Estimated by a model fitted to DFT

## film of hexagonal WC(10-11) on cubic PbS(111)
ML-r2SCAN+rVV10 results
remark: this method failed a lab check: work of separation
work of separation: 1.94 J/m²